Machine-learning estimates, not calculations

ML-predicted r2SCAN+rVV10 run on I41/a BaMoO4(001) on R-3 MnTiO3(10-14) finished: interface separation energy = 0.89 J/m²
ML-predicted r2SCAN+rVV10 run on L12 VIr₃(111)/hexagonal AlN(0001)B (remark: this method failed a lab check: work of separation) finished: interface separation energy = 2.78 J/m²